Machine-learning estimates for real and hypothetical materials (not calculations)

We ran ML-r2SCAN on Be2AsN3 (space group C2/m) and found that its optical dielectric constant calculated with r2SCAN is 5.01.